| Crystal | Functional | Remark | Work of adhesion (lesser of the work of separation and twice the metal surface energy) [J m⁻²] |
|---|---|---|---|
| Ca-terminated orthorhombic perovskite-type CaSnO₃(010)–W(110) interface | ML-r2SCAN+rVV10 | this method failed a lab check | 1.4 |